formula & space group & theory & result \\
\hline
cesium thallium cadmium fluoride CsTlCdF6 & #149 & ML-r2SCAN meta-GGA & density of states effective mass for electrons 0.8 m_e \\
Y3Ir2Zn3 & P-62m & ML-r2SCAN meta-GGA & intensity reflection coefficient at 650 nm 61 % \\
orthorhombic CsNO$_{3}$ (caesium nitrate) & Pmmn & ML-r²SCAN shifted to the HSE06 gap & predicted onset energy in excess of the band gap E$_{g}$ 0.58 eV \\
trigonal NaZnAlH$_{6}$ & P$\bar{3}$1c & ML-r²SCAN shifted to the HSE06 gap & lowest photon energy with direct absorption coefficient α$_{dir}$ ≥ 10 μm⁻¹ 5.7 eV \\